# Predictions of a model fitted to DFT for real and hypothetical materials (not simulated directly)

Q: What does ML-r²SCAN+rVV10 give for a-SiBO$_x$N$_y$ (Si:B = 71:29, O:N = 89:11) (remark: a learned potential made the glass)?
A: The tensile modulus is 63 GPa.

Task: estimate the ML model of a dielectric-dependent hybrid + SOC result for the β-Al$_x$In$_{1-x}$GaO$_3$ (x = 0.5)/β-(Al$_x$Ga$_{1-x}$)$_2$O$_3$ (x = 0.75) heterojunction, coherently strained to (010)-oriented β-AlGaO$_3$ (remark: this method failed a lab check).
Answer: conduction band step from β-Al$_{0.5}$In$_{0.5}$GaO$_3$ to β-Al$_{1.5}$Ga$_{0.5}$O$_3$ 1.78 eV